At the ML-r2SCAN+rVV10 level, amorphous Zn68Al22Sn7Si3 oxide (remark: a learned potential made the glass) shows an E-modulus of 103 GPa. According to ML-HSE06, K$_6$SeBr$_4$(001) surface (space group P4/mnc) (from the bulk band edges) has an ionisation energy of 3.97 eV. According to ML-r2SCAN+rVV10 with HSE06 band edges, an Y dopant on a Rb site in RbAcTiS$_4$ (space group P2$_1$/m) (remark: further charges may be stable) has a (+/0) thermodynamic transition level above the valence band edge of 2.83 eV. According to ML-r2SCAN+rVV10, non-crystalline Se$_{0.55}$As$_{0.26}$In$_{0.19}$ (remark: a learned potential made the glass) has an energy of formation from the elements of -0.28 eV atom⁻¹. At the ML-r2SCAN+rVV10 with HSE06 band edges level, the palladium(100)/SrCuAs(10$\bar{1}$0) interface (remark: this method failed a lab check) shows a φ$_{Bn}$ of 0.77 eV. At the ML-r²SCAN level, Ba$_3$Zn$_2$(100) surface (space group P4/mmm) shows a surface energy γ of 0.52 J/m2. According to ML-HSE06, an interstitial H atom in HgCd$_2$Te$_3$ (space group Cmc2$_1$) (remark: further charges may be stable) has a (+/0) thermodynamic transition level above the valence band edge of 1.05 eV. According to ML-r2SCAN+rVV10, iron platinum (001) covered by titanium monosilicide (001), fit 2 (remark: this method failed a lab check) has an ideal work of separation of 3.96 J/m2. According to ML-r2SCAN+rVV10, Fm-3m Th(100) on Pm-3m Ba3SnO(110) (remark: this method failed a lab check) has an ideal work of separation of 0.82 J/m2. According to ML-r2SCAN+rVV10, the molybdenum(110)/zinc blende-type silicon carbide (110) interface (remark: this method failed a lab check) has an ideal work of separation of 4.13 J/m2. According to ML-r2SCAN+rVV10, Ba$_3$V$_2$Se$_8$ (space group R$\bar{3}$m) has a bulk modulus K of 38.9 GPa. According to ML-r²SCAN, amorphous La41Al29Si23Ti7 oxide (remark: a learned potential made the glass) has a form. energy of -3.37 eV atom⁻¹. At the ML-r²SCAN level, NbZn$_2$Co$_4$P$_4$ (space group Pmmm) shows an estimated band gap of 0.00 eV. According to ML-HSE06, K5Co7O12 (space group P1) has an estimated band gap of 2.11 eV. According to ML-r²SCAN, B$_4$TeO$_8$ (space group C2/c) has a shear modulus of 107 GPa. According to an ML model of a dielectric-dependent hybrid + spin-orbit coupling, the interface of β-Al$_{0.75}$In$_{0.25}$GaO$_3$ with β-Al$_{0.75}$In$_{0.5}$Ga$_{0.75}$O$_3$, (001) orientation, at the in-plane lattice constant of β-AlIn$_{0.25}$Ga$_{0.75}$O$_3$ (remark: this method failed a lab check) has a VBO (β-Al$_{0.75}$In$_{0.25}$GaO$_3$ − β-Al$_{0.75}$In$_{0.5}$Ga$_{0.75}$O$_3$) of -0.16 eV. At the ML-r²SCAN level, a crystalline Mg$_3$NbN$_4$ electrode on a-ZrO$_2$, with 7 interfacial O atoms per nm² (remark: a learned potential made the glass) shows an unrelaxed work of adhesion of 3.71 J/m2. According to ML-HSE06 + spin-orbit coupling, Al0.5Ga0.5As/GaP on InAs(001) (remark: this method failed a lab check) has a VBO (Al$_{0.5}$Ga$_{0.5}$As − GaP) of -0.08 eV. At the ML-HSE06 level, CdS$_2$O$_5$ (space group Pbcn) shows a high-frequency relative permittivity of 2.84. According to ML-r²SCAN, a dilute Au impurity in Zr (space group P6$_3$/mmc) has a dissolution energy from the elemental solute of -0.70 eV. At the ML-r2SCAN+rVV10 level, the sodium(110)/Al-terminated vanadium aluminum carbide (0001) interface (remark: this method failed a lab check) shows an ideal work of separation of 1.09 J/m2. At the ML-r²SCAN level, Zr$_2$Fe$_3$Si(010) surface (space group Cmcm) shows a work function Φ of 3.63 eV. According to ML-r²SCAN, K$_2$V$_3$O$_8$ (space group P4bm) has a bulk modulus K of 41.2 GPa. At the ML-r2SCAN+rVV10 with HSE06 band edges level, Ru on W's site in WS2 (space group P63/mmc) (remark: further charges may be stable) shows a (0/-) thermodynamic transition level above the valence band edge of 0.78 eV. At the ML-PBEsol level, V$_4$AlSiC$_2$ (space group P$\bar{6}$m2) shows an electrical resistivity at 300 K of 19.2 uOhm cm. At the ML-r²SCAN level, the (013) surface of ScCoSn (space group Cmcm) shows a surface energy γ of 1.29 J/m2. According to an ML model of a dielectric-dependent hybrid + spin-orbit coupling, the interface of β-(Al$_{0.75}$In$_{0.25}$)$_2$O$_3$ with β-(Al$_{0.375}$Ga$_{0.625}$)$_2$O$_3$, ($\bar{2}$01) orientation, at the in-plane lattice constant of β-AlGaO$_3$ (remark: this method failed a lab check) has a VBO (β-Al$_{1.5}$In$_{0.5}$O$_3$ − β-Al$_{0.75}$Ga$_{1.25}$O$_3$) of 0.16 eV. At the ML-r²SCAN level, Sr$_7$MnN$_6$ (space group Pbcn) shows a hole mass of 8.5 m₀. At the ML-r2SCAN, quasi-harmonic to first order level, La$_3$Y$_2$Nb$_4$Si$_6$ (space group C2/m) shows an average linear CTE at 300 K (r2SCAN) of 8.0 ppm/°C. At the ML-r²SCAN level, a Ta$_3$Sb/diamond(100) stack shows a γ$_{int}$ of 3.85 J/m2. At the ML-r2SCAN+rVV10 level, P-4m2 Ga2AsP(100) [zincblende (110)] on Cmcm Fe3Al2Si4(010) (remark: this method failed a lab check) shows an ideal work of separation of 2.12 J/m2. According to ML-r²SCAN, a BeSb electrode on a-Al$_2$O$_3$, with 7 interfacial O atoms per nm² (remark: a learned potential made the glass) has an unrelaxed work of adhesion of 2.79 J/m2.